Rb2Mg2SbAs (space group P4mm) was studied in ML-r2SCAN+rVV10, where its effective mass of a hole (m*h) equals 0.69 mₑ.
Within ML-r2SCAN+U, with HSE06's ε∞, ZrCrO4 (space group #13) is found to have a static εr of 29.4.
Within ML-DFT (r2SCAN), Cu4MnS4 (space group #121) is found to have an elastic shear modulus of 29.8 GPa.
Within ML-r2SCAN+rVV10 with HSE06 band edges, Fm-3m Al(111) on P4/nmm PrOBr(001), fit 2 (remark: this method failed a lab check; 4f levels left out) is found to have an electron injection barrier of 1.68 eV.
Within ML-hybrid DFT (HSE06), a Zn atom occupying a Cu lattice site in Cu2WO4 (space group #2) (remark: further charges may be stable) is found to have a (+/0) level relative to the valence band maximum of 1.55 eV.
Within ML-r2SCAN+rVV10, S18H28Be2Tl2 (space group #2) is found to have a formation energy from the elements of -0.32 eV atom⁻¹.
a TiNi/AlGaSb2(110) stack was studied in ML-DFT (r2SCAN), where its interface energy equals 0.43 J m-2.
AsOF3 (space group #7) was studied in ML-r2SCAN+rVV10 (remark: without LO-TO splitting), where its highest Γ-point phonon frequency equals 953 cm⁻¹.
Within ML-DFT (r2SCAN), Tl4In2Cr3HfZr2Se16 (space group #2) is found to have a predicted band gap of 0.12 eV.
Within ML-r2SCANh, Ca4Mg8Ru3O15 (space group I4/m) is found to have a formation energy from the elements of -2.57 eV atom⁻¹.
In0.6875Al0.0625Ga0.25As/Al0.625Ga0.375As0.1875Sb0.8125 on In0.125Ga0.875As(001) was studied in ML-HSE06 + SOC (remark: this method failed a lab check), where its conduction band offset Ec(Al0.625Ga0.375As0.1875Sb0.8125) − Ec(In0.6875Al0.0625Ga0.25As) equals 0.67 eV.
Within ML-HSE06 + SOC, the junction between In0.5Al0.0625Ga0.4375As and In0.5Al0.375Ga0.125As, coherently strained to (001)-oriented InP (remark: this method failed a lab check) is found to have a conduction band offset Ec(In0.5Al0.375Ga0.125As) − Ec(In0.5Al0.0625Ga0.4375As) of 0.29 eV.